Learned estimates of DFT results for known or invented materials (not first-principles results).

At the ML-r²SCAN+rVV10 level, Fm-3m Al(100) on I41/a CaMoO4(001) (remark: this method failed a lab check) shows a work per unit area to separate the interface into two free surfaces of 0.9 J/m^2. According to ML-r²SCAN, O and Mo on each other's sites in Mo4O11 (R-3m) (charge: 0) has a formation energy of a close antisite pair of 7.2 eV. According to ML-r²SCAN, Ca₂NiAuC₂ (Pmc2₁) has a K_0 of 84 GPa. According to ML-r²SCAN, Tl₂NiPd₂S₄ (Fmmm) has an estimated energy gap of 0.3 eV. According to ML-r²SCAN+rVV10, NaSb₂ (C2/m) (evaluated at temperature T = 300 K) has a κ_L (isotopically pure) of 1.0 W/(m K). At the ML-r²SCAN+U+rVV10 level, ZnP₂F₁₂ (P1̄) (remark: without LO-TO splitting) shows a highest optical phonon frequency at Γ of 938 1/cm. According to ML-PBEsol, Mg3Ti4In3Ag5 (P-62m) has a heat of formation of -0.1 eV/atom. At the ML-r²SCAN+rVV10 with HSE06 band edges level, In(101) on top of Ca-terminated CaTiO₃(010) shows an n-type barrier height of 0.7 eV. According to ML-HSE06+SOC, the GaAs–Si₁₋ₓGeₓ (x = 0.40625) heterointerface on Si₀.₇₅Ge₀.₂₅(001) (remark: this method failed a lab check) has a conduction-band edge of Si₀.₅₉₃₇₅Ge₀.₄₀₆₂₅ above that of GaAs of -0.2 eV. At the ML-r²SCAN with HSE06 band edges level, CdZnTe₂(001) contacted by Be₄B (remark: this method failed a lab check) shows an n-type barrier height of 0.5 eV. According to an ML model of the study of adsorption in HSE06 (starting from r²SCAN's structures), the ZnMnGa₄S₈(112) surface (P4̄) has a sulfur adsorption energy calculated with the HSE06 hybrid functional of 0.4 eV. At the ML-r²SCAN level, Cd₂SeTe(001) contacted by ErPt₂ shows an energy per unit interface area of 0.2 J/m^2.